Surrogate-model predictions for possibly hypothetical materials.

formula	symmetry	system	theory	remark	result
Ta$_{9}$O$_{21}$(AsO$_{4}$)	I-4	-	ML-hybrid DFT (HSE06)	-	optical dielectric constant 4.3
AgCdGaTe$_{3}$	Cc	-	ML-hybrid DFT (HSE06)	-	predicted electronic band gap 1.1 eV
Ba7In10Ni8O34	Cmmm	-	ML-DFT (r2SCAN)	-	predicted electronic band gap 0.1 eV
monolayer MoSi2N4 on CoSi2(111)	-	-	ML-r2SCAN+rVV10	-	unrelaxed separation energy per unit area 0.3 J/m²
Cr3GaC2	P63/mmc	-	ML-DFT (r2SCAN)	-	shear elastic modulus 101 GPa
CsAsH3RhO5F5	P21/c	-	ML-r2SCAN and r2SCAN+rVV10	-	ε(0) 5.7
K2BaBi3O9	P-3m1	-	ML-r2SCAN+rVV10	-	shear elastic modulus 84 GPa
RbLiSeO$_{4}$	P6$_{3}$	-	ML-DFT (r2SCAN)	-	formation energy -1.6 eV/atom
Mg$_{3}$Co$_{3}$Au$_{10}$	P-42m	(101) surface plane	ML-DFT (r2SCAN)	-	surface energy 1.1 J/m²
Tb$_{5}$AgSb$_{3}$Te$_{6}$	C222$_{1}$	-	ML-DFT (r2SCAN)	-	shear elastic modulus 33 GPa
CaThZr4Pd2	P4/mmm	-	ML-DFT (r2SCAN)	-	predicted electronic band gap 0.0 eV
monolayer ZrSe2 on Ni(111)	-	-	ML-r2SCAN+rVV10 with HSE06 band edges	this method failed a lab check	electron Schottky barrier 0.3 eV
PbI$_{2}$ (0001) [4H polytype]/SrCO$_{3}$ (101) interface	-	-	ML-r2SCAN+rVV10 with HSE06 band edges	-	valence band offset E$_{v}$(PbI$_{2}$) − E$_{v}$(SrCO$_{3}$) 0.3 eV
Sr5ZrUV2O15	Cm	-	ML-DFT (r2SCAN)	-	hole effective mass m$_{p}$* 4 mₑ
Zn$_{4}$Ra$_{2}$Si$_{3}$S$_{12}$	R-3c	-	ML-evGW0	-	predicted electronic band gap 4.7 eV
CaGe$_{2}$/AlN (0001) Schottky junction	-	-	ML-DFT (r2SCAN)	-	interfacial energy 1.4 J/m²
CdReO$_{4}$F	C2/m	-	ML-DFT (r2SCAN)	-	electron effective mass m* 5 mₑ
CuBSe$_{2}$ (110)/ZrCl$_{2}$ (0001) interface	-	-	ML-r2SCAN+rVV10 with HSE06 band edges	-	valence band offset E$_{v}$(CuBSe$_{2}$) − E$_{v}$(ZrCl$_{2}$) -0.9 eV
a-Si-Al-Sr-O-N (cation ratio Si:Al:Sr = 55:39:6, N/(N+O) = 0.1)	-	-	an ML model of a learned potential	-	mass density ρ$_{m}$ 2.7 g cm⁻³
CsBiMgTe3	P21/m	Te on Mg's site	ML-r2SCAN+rVV10 with HSE06 band edges	further charges may be stable	(1+/0) CTL above the VBM 0.5 eV
In$_{0.25}$Al$_{0.75}$As$_{0.625}$P$_{0.375}$/InP heterojunction, pseudomorphic on GaAs(001)	-	-	ML-HSE06 + spin-orbit coupling	this method failed a lab check	valence band offset E$_{v}$(In$_{0.25}$Al$_{0.75}$As$_{0.625}$P$_{0.375}$) − E$_{v}$(InP) -0.2 eV
YBiMg$_{2}$O$_{6}$	R3	neutral vacant oxygen site, O-rich	ML-DFT (r2SCAN)	-	ΔE$_{f}$ 2.4 eV
a-Hf–Si–As–Se (12 at.% Hf, 16 at.% Si, 10 at.% As and 62 at.% Se)	-	-	ML-r2SCAN+rVV10	a learned potential made the glass	material density 4.6 g cm⁻³
MnTe$_{4}$	P4/mcc	-	ML-DFT (r2SCAN)	-	electrical resistivity at 300 K 100 micro-ohm cm